These calculated values have been blurred a little, so none is exact

m-HfO2, first-neighbour pair formed by substitutional In on the Hf site and the In_Hf substitutional defect | approximate HSE06 | thermodynamic charge transition level (0/-2) from the valence band 0.81 eV
monoclinic Ga2O3, complex of calcium in place of one gallium atom and magnesium on the gallium site | approximate HSE06 | thermodynamic charge transition level (-1/-2) from the valence band 1.62 eV